Surrogate-model predictions

Formula  Method  Remark  Separation work [J/m^2]
Ta(110)/FeSi-type CoSi(001)  surrogate r2SCAN+rVV10  this method has passed no lab check, and failed one on pairs that react  4.6